Estimated by a model fitted to DFT

| formula | space group | system | method | remark | ε(0/-1) measured down from the conduction band edge [eV] |
|---|---|---|---|---|---|
| monoclinic HfO2 | P21/c | Si_O substitution beside substitutional Lu on the Hf sublattice | surrogate HSE06 | shallow levels aren't counted | 2.47 |